formula	symmetry	functional	reflectance (dip in reflectance) [%]
tetragonal SrNi2P2N	No. 139	ML-DFT (r2SCAN)	25.2
tetragonal YCu2	No. 139	ML-DFT (r2SCAN)	43.9
Sc2PtCu2SnAl2	P-4m2	ML-DFT (r2SCAN)	39.4
hexagonal Sr7CaCu2Sn6Ru4	No. 189	ML-DFT (r2SCAN)	40.5
tetragonal La5Tm8Ni2Te7S6	No. 83	ML-r2SCAN+rVV10	22.9
monoclinic Sc4SnAs2Te	No. 10	ML-r2SCAN+rVV10	38.6
orthorhombic Zr3Zn3Al	No. 44	ML-DFT (r2SCAN)	41.4
monoclinic Au8Al2Ge	No. 12	ML-DFT (r2SCAN)	65.8